Surrogate-model predictions for materials that may not exist

According to ML-r2SCAN, the (10-2) surface of (ClF2)(BF4) in P21/c (from the bulk band edges) has an ionization potential of 9.47 eV.
According to ML-r2SCAN+U+rVV10, tetragonal TaSe2O6 in #103 has a shear modulus of 27.6 GPa.